Estimates, from a fitted model

# ML-estimated electronic permittivity; ML-estimated melting point T_m [kelvins]; ML-estimated Debye temperature [kelvin]; ML-estimated average atomic volume [Å³]; ML-estimated highest phonon frequency [cm⁻¹]
CaRb2SnS4 = 4.06, 1225, 200, 28.9, 368
Eu2S3 = 7.9, 1834, 264, 22.3, 283
BaErSeF3 = 3.44, 1580, 283, 19.15, 395
ScAs7O13 = 3.60, 832, 280, 15.41, 873
MgGeP2 = 8.2, 1318, 400, 21.9, 404
MnBi0.1Sb1.9Te4 = 30.2, 886, 164, 30.4, 168
Al0.64In0.13Gd0.23P0.1As0.9 = 9.7, 1496, 306, 23.4, 406
OsBr4 = 6.2, 503, 121, 29.1, 288